amorphous Al81Ta13Mo6 oxide; ML-r2SCAN+rVV10 (remark: a learned potential made the glass); E 145 GPa
Cu2WS4 in bilayer form; ML-r2SCAN+rVV10 (remark: this method failed a lab check); work of separation W_sep 0.274 J m⁻²
cubic PbTiO3(110) on an IrP3(110) substrate, lattice match 2; ML-r2SCAN+rVV10 (remark: this method failed a lab check); W_sep 1.56 J m⁻²
In2O3-Ga2O3-ZrO2 glass (40 mol% Ga2O3 and 9.5 mol% ZrO2, balance In2O3); ML-r2SCAN+rVV10 (remark: a learned potential made the glass); per-atom formation energy -1.98 eV per atom
Pbam Ru5Si3(100) on Pbcn AlTaO4(010); ML-r2SCAN+rVV10 with HSE06 band edges (remark: this method failed a lab check); Schottky barrier to the conduction band 1.29 eV
(11-26) ZnIn3AsSe4 surface (R3m); ML-r2SCAN+rVV10; E_vac − E_VBM 5.67 eV
glassy Fe70Al22C8; ML-r²SCAN (remark: a learned potential made the glass; the modulus is about 15% above a fully relaxed glass's); E 144 GPa
TiCoSb (F-43m), S_{Sb}; ML-r2SCAN with HSE06 band edges (remark: further charges may be stable); (0/1+) charge transition level above the VBM 1.39 eV
K2Hf3Mg3In9Bi18 (P-6); ML-r2SCAN+rVV10; formation energy from the elements -0.17 eV per atom
Sb50Te28La18S4 glass; ML-r2SCAN with HSE06's shift (remark: a learned potential made the glass; this method failed a lab check); estimated Tauc gap 0.76 eV
(310) MgPd2Al2 surface (P4/mbm); ML-r²SCAN; E_vac − EF 4.25 eV
KF5 (P1); ML-r2SCAN, averaged at 300 K, over all directions; average hole effective mass 9.7 mₑ
(0001) ErCrTeO6 surface (P-31c), from the bulk band edges; ML-r2SCAN+U+rVV10 (remark: 4f levels left out); E_vac − E_VBM 6.27 eV
Ti (P6_3/mmc), As at infinite dilution; ML-r²SCAN; E_sol relative to the pure solute element -1.67 eV
(11-1) Cr(GaI4)2 surface (C2/c), from the bulk band edges; ML-r2SCAN+U; E_vac − E_VBM 5.77 eV
junction between In0.3125Ga0.6875Sb and InAs grown on InP(001); ML-HSE06 with spin–orbit coupling (remark: this method failed a lab check); valence band lineup (In0.3125Ga0.6875Sb measured from InAs) 0.84 eV
(100) CaSi2O5 surface (C2/c); an ML model of the study of adsorption in HSE06 (starting from r2SCAN's structures); energy of adsorption of OH from the Heyd–Scuseria–Ernzerhof (HSE06) functional 2.18 eV
(0001) SrBi2Te4 surface (R-3m); ML-r²SCAN; r²SCAN adsorption energy of H2O -0.26 eV
LiO(10-12)/tetragonal PbTiO3(100) heterojunction; ML-r2SCAN+rVV10 with HSE06 band edges; valence band lineup (LiO measured from PbTiO3) -0.34 eV
PbTiO4 (Pc); ML-r²SCAN (remark: without LO-TO splitting); highest optical phonon frequency at Γ 755 cm-1
(11-20) Sb4TeSe2 surface (R-3m); ML-r2SCAN+D4; E_vac − EF 4.40 eV
TaPt2Cu15 (P3m1), (01-12) surface; ML-r²SCAN; surface energy 1.76 J m⁻²
(10-1) Ca2Zn2As3 surface (C2/m); ML-r2SCAN+rVV10; surface energy 0.74 J m⁻²
(112) Mg3SeS2 surface (Immm); ML-r2SCAN+rVV10; E_vac − E_VBM 5.60 eV
junction between GaAs and In0.5Al0.375Ga0.125As grown on GaAs(001); ML-HSE06 with spin–orbit coupling (remark: this method failed a lab check); conduction band lineup (In0.5Al0.375Ga0.125As measured from GaAs) -0.03 eV
Al2O3-Ta2O5-Y2O3 glass (35 mol% Ta2O5 and 13 mol% Y2O3, balance Al2O3); ML-r2SCAN+rVV10 (remark: a learned potential made the glass); per-atom formation energy -3.23 eV per atom
(001) Y3AlSb4 surface (Amm2); ML-RPBE; RPBE-calculated adsorption energy E_ads for CH3 0.77 eV
Tl(0001)/1L-Bi2Se3 junction; ML-r2SCAN+rVV10; rigid work of separation 0.52 J m⁻²
Y in Ag at 900 K; ML-r²SCAN; ΔG_seg (bulk → GB) -0.36 eV
BiOCl (P4/nmm), Pb_{Bi}, growth conditions giving the lowest defect formation energy; ML-r2SCAN+rVV10 with HSE06 band edges (remark: further charges may be stable); energy of defect formation with the Fermi level at the gap centre 0.32 eV
RhPt7 (I-42m), (101) surface; ML-r²SCAN; E_vac − EF 5.30 eV
Pt2Ge3(100)/ZrGeTe4(010) Schottky contact; ML-r2SCAN+rVV10 with HSE06 band edges (remark: this method failed a lab check); Schottky barrier to the conduction band 0.42 eV